cobalt aluminum silicide (Co₂Al₂Si) [P3̄m1]
functional: ML-r²SCAN, quasi-harmonic to first order
average linear CTE at 300 K (r2SCAN): 9 ppm/K

scandium manganese antimonide (ScMn₅Sb₄) [P4/m], (111) facet
functional: ML-DFT-r2SCAN
electron work function: 4.2 eV